A machine-learned model estimated all of the following values to approximate the stated functional; they are not calculations or measurements. Some random noise has been added.

Note on one Zn atom in an interstitial position in the first coordination shell of one Cr atom in place of a host Ge atom in Ge (remark: all defects neutral): binding energy with ML-predicted HSE06 is 1.9 eV.
At the ML-predicted HSE06 level, the binding energy (cost of moving the two defects far apart, all species neutral) for the 1NN complex of Mg on a host lattice site with a single Hf interstitial in silicon is 2.0 eV.
When the Sn(100)/Ti-ended Ti2GaC(0001) (211 MAX structure) boundary decorated with H at a dose of 1.1e15 cm^-2 (remark: not checked against measurements) is treated with ML-predicted r2SCAN, the interfacial work of separation is 0.24 J/m2.
Applied to an interstitial Fe atom at the junction of Ti2Pd3 and Si(001) (remark: an idealized interface), ML-predicted r2SCAN gives the bulk-to-interface transfer energy (dopant energy at the best interface site minus that in the semiconductor) as about -2.1 eV.
Going by ML-predicted r2SCAN, the relaxed interfacial work of separation for a film of Cu(001) on SiC(11-20) (4H structure) with Al at a coverage of 0.44 ML at the interface (remark: not checked against measurements) should be 2.0 J/m².
In the case of ZrO2(100) (polar orthorhombic hafnia structure) coated with Rh(001), with N at an areal density of 5.8 nm^-2 at the boundary (remark: this method failed a lab check: a work of adhesion's change between two substrates), the relaxed interfacial work of separation from ML-predicted r2SCAN+rVV10 is about 1.1 J/m².
Within the ML-predicted HSE06 approximation, the pair binding energy (neutral charge states, negative if unbound) for the nearest-neighbour configuration of a single vanadium atom replacing Si and substitutional F on the Si site in silicon takes the value 2.7 eV.
Applied to C occupying one Ge site located at the Ge(001)/Mo3Ge (A15) boundary (remark: an idealized interface), ML-predicted r2SCAN gives the segregation energy (best interface site versus semiconductor bulk, negative values favour pile-up) as -1.28 eV.
Applied to Sn(100) deposited over 7.5e14 B atoms per square centimetre on Ni2B(101) (CuAl2 structure) (remark: this method has passed no lab check, and failed one on pairs that react), ML-predicted r2SCAN+rVV10 gives the work of separation as 1.7 J/m2.
ML-predicted HSE06 puts the binding energy (cost of moving the two defects far apart, all species neutral) for F substituting for O and substitutional Se on the O site side by side in wurtzite ZnO at -0.06 eV.
The ML-predicted HSE06 data give the binding energy (energy released when two neutral defects form a neutral pair) for the S-on-Te substitution paired with one Nb atom in an interstitial position at nearest-neighbour distance in CdTe (F-43m) as 0.5 eV.
At the ML-predicted HSE06 level, the neutral-pair binding energy (positive when the pair is more stable than its separate neutral parts) for interstitial W as a nearest neighbour of the B_i defect in C is about 4.28 eV.
The ML-predicted HSE06 number for the defect-pair binding energy of a pair of adjacent defects in diamond comprising one Nb atom in an interstitial position and an extra W atom between lattice sites (remark: all defects neutral) is 5.0 eV.
Property: segregation energy (negative when the best interface site is more stable than a site inside the semiconductor); system: LaGe (relaxed from COD 7222537) on Si(111) with Sn on the Si sublattice at the interface (remark: an idealized interface); ML-predicted r2SCAN value: about -0.3 eV.
